Surrogate-model predictions

ML-predicted HSE06 predicts that a complex of a Nb atom occupying a Hf site and a Cu atom at an interstitial site in monoclinic HfO2 [P21/c] (remark: shallow levels aren't counted) has a distance of the +2/+1 level below the conduction band of 2.26 eV.
ML-predicted HSE06 gives substitutional Ge on the Ga site and a single Mo atom replacing Ga side by side in zinc-blende GaAs (remark: shallow levels aren't counted) an energy of the +1/0 transition below the conduction band bottom of 0.45 eV.
surrogate HSE06 predicts that the Au_Ge-Te_Ge pair in diamond-cubic Ge [Fd-3m] (remark: shallow levels aren't counted) has a +1/0 thermodynamic level below the CBM of 0.53 eV.
estimated HSE06 gives a missing Al atom next to a K_i interstitial in θ-Al2O3 (remark: shallow levels aren't counted) a -1/-2 level below the conduction band minimum of 4.74 eV.